These notes report only estimates from a machine-learned model of what the named methods would give, not calculations or measurements. Some random noise has been added.

Going by surrogate r²SCAN, the segregation energy (best interface site versus semiconductor bulk, negative values favour pile-up) for a single platinum interstitial located at the Si(001)/a-Si₀.₉Ge₀.₁O₂ boundary (remark: an idealized interface; a learned potential made the glass) should be about 0.0 eV.
The short answer is that the surrogate r²SCAN dopant segregation energy (best interface site relative to the semiconductor interior, negative if the interface is preferred) for the copper interstitial at the interface that Si(001) forms with Nb₃Ge (remark: an idealized interface) is -1.64 eV.
Surrogate r²SCAN | the molybdenum interstitial sitting between the WGe₂ film and the Ge(111) surface (remark: an idealized interface) | segregation energy (dopant energy at the best interface site minus that inside the semiconductor) | -3.49 eV
The short answer is that the surrogate r²SCAN segregation energy (best interface site versus semiconductor bulk, negative values favour pile-up) for one aluminum atom in place of a host Si atom at the SiGe(001) face beneath a layer of LaSi₂ (remark: an idealized interface) is -0.3 eV.
Surrogate r²SCAN puts the segregation energy (energy change on moving the dopant from inside the semiconductor to its most stable interface site) for bismuth on a host lattice site at the Pt₃Pb/Si(001) interface (remark: an idealized interface) at -0.89 eV.
For a system consisting of a single tellurium atom replacing Si sitting between the PdSn₃ film and the Si(001) surface (remark: an idealized interface), the surrogate r²SCAN best-site segregation energy is -2.0 eV.
For an interstitial ruthenium atom at the interface of Pt₂Si on SiGe(001) (remark: an idealized interface), the minimum segregation energy (interface minus semiconductor interior, at the most favourable site) at the surrogate r²SCAN level of theory is -0.6 eV.
The surrogate r²SCAN prediction for the interfacial dopant segregation energy of an extra nickel atom between lattice sites at the plane of contact between Er₅Si₃ and Si(001) (remark: an idealized interface) is -1.2 eV.
The surrogate r²SCAN result for the segregation energy per atom (most stable interface position minus a position inside the semiconductor) of interstitial lithium placed at the TiSb (relaxed from COD 1531830)-on-Si(001) interface (remark: an idealized interface) is -0.8 eV.
Surrogate r²SCAN solute segregation energy (energy with the dopant at its preferred interface site less that with it in the semiconductor) for an interface between Pt (fcc) and Si(111) containing substitutional phosphorus on the Si site (remark: an idealized interface): -1.2 eV.
The surrogate r²SCAN dopant segregation energy (best interface site relative to the semiconductor interior, negative if the interface is preferred) for an interface between Zr₂Ag and Ge(001) containing a single gold interstitial (remark: an idealized interface) is -2.71 eV.
